These calculated values have been blurred a little, so none is exact

In2O3 (Ia-3), Au migration by the interstitial mechanism, bixbyite, charge +3
functional: approximate HSE06
Em (3D): 1.52 eV

diamond-cubic silicon, migration of the C_Si–V_Si pair, singly negative, unpaired electrons: 1
functional: approximate r2SCAN
Em (3D): 3.03 eV

β-gallia, interstitial fluorine (F_i) diffusion, singly negative
functional: approximate r2SCAN
migration barrier along [0 1 0]: 0.58 eV

ZnO (P63mc), Be migration by the vacancy mechanism, wurtzite, on Zn's site, paired with a vacancy of Zn, charge -2
functional: approximate r2SCAN
Em (3D): 1.78 eV